Surrogate-model predictions

| compound | system | method | binding energy (positive if they attract) (between neutral defects) [eV] |
|---|---|---|---|
| baddeleyite-type HfO₂ | Cd_Hf-V_Hf | estimated DFT-HSE06 | 1.14 |